Neural-network predictions for known or invented materials (not simulated directly).

According to ML-r2SCAN+rVV10, Cu3Au(111) on top of B-terminated HfB2(0001) (remark: this method failed a lab check) has a W_sep of 3.6 J/m2.
At the ML-HSE06 with spin-orbit coupling where it matters, averaged at 300 K level, Na4Nb2S11 (space group C2) shows an avg. mh* at the HSE06 level of 4 m_e.
At the ML-r2SCAN+D3 level, glassy Ge–As–Se (13 at.% Ge, 13 at.% As and 74 at.% Se) (remark: a learned potential made the glass) shows a formation energy E_f of -0.1 eV per atom.
According to ML-HSE06, Ca2GeNb2O13Rb2Sr3 (space group P-4) has an ion-clamped dielectric constant of 3.4.
At the ML model of a learned potential level, amorphous Ga6Ge5Te89 shows a mass density (ρ) of 5.6 g/cm3.
At the ML-r2SCAN level, the (10-10) surface of ZrMgTl (space group P-62m) shows a surface energy per unit area of 1.1 J/m2.
At the ML-RPBE level, the (1 0 0) surface of Ag10Mn5Se4Te6 (space group P2/c) shows a RPBE ΔE_ads(*C) of 4.5 eV.
According to ML-r2SCAN+rVV10 with HSE06 band edges, a MnPd(101)/Dy2O3(110) stack (remark: this method failed a lab check; 4f levels left out) has a Schottky barrier height for electrons of 2.1 eV.
At the ML-r2SCAN+rVV10 with HSE06 band edges level, monolayer InSe on Cr(110) (remark: this method failed a lab check) shows a Schottky barrier height for electrons of 0.9 eV.
At the ML-HSE06+SOC level, the ZnxCd1−xSe (x = 0.1875)/InxAl1−xSb (x = 0.0625) heterojunction on InP(001) (remark: this method failed a lab check) shows a conduction band offset Ec(second layer) − Ec(first layer) of 0.9 eV.
At the ML-r2SCAN level, the a-SiO2/a-HfO2 interface with Gd–Ti oxide interlayer (cation ratio 50:50) (remark: a learned potential made the glass; this method failed a lab check; the HfO2 is largely crystalline) shows a threshold voltage shift of -0.22 V.
At the ML-r2SCAN+U level, BaCF2MnO3 (space group P63/m) shows a hole effective mass mp* of 27 m_e.
According to ML-r2SCAN+rVV10, P4mm BaTiO3(100) on Cmcm ZrGe2(010) (remark: this method failed a lab check) has a W_sep of 2.3 J/m2.
At the ML-r2SCAN+rVV10 level, Sr3ZnGa (space group I4/mcm) shows a bulk modulus B0 of 25 GPa.
According to ML-r2SCAN, the TiGe2/AlP(001) interface has an energy per unit interface area of 1.0 J/m2.
At the ML-r2SCAN+rVV10 level, Au2BaGaSe4 (space group Immm) shows a predicted band gap Eg of 0.0 eV.